# Output of a DFT surrogate for known or invented materials

ML-DFT-r2SCAN run on Ir2VSi [Fm-3m] finished: size of the spin polarisation at Fermi level = 45.7 %